ML-r2SCAN gives La2NiSn4 in Amm2 an estimated band gap of 0.00 eV.